formula & symmetry & case & functional & remark & result \\
\hline
TbMn$_2$ & Cmcm & - & ML-r²SCAN & - & electrical resistivity at 300 K 103 μΩ·cm \\
CaNb$_2$O$_4$(100)/cubic TaN(100) & - & - & ML-r²SCAN+rVV10 & this method failed a lab check & work of separation 1.32 J/m² \\
Ba$_{0.5}$Ca$_{0.5}$HfO$_3$/Sr$_{0.5}$Ca$_{0.5}$ZrO$_3$ heterojunction, coherently strained to (001)-oriented BaSnO$_3$ & - & - & an ML model of a dielectric-dependent hybrid + SOC & this method failed a lab check & valence-band edge of Ba$_{0.5}$Ca$_{0.5}$HfO$_3$ above that of Sr$_{0.5}$Ca$_{0.5}$ZrO$_3$ 0.02 eV \\
GeAlF$_5$ & Cmcm & paired Al-on-Ge and Ge-on-Al antisites, charge: 0 & ML-r²SCAN+U & - & site-exchange energy for two neighboring atoms 2.54 eV \\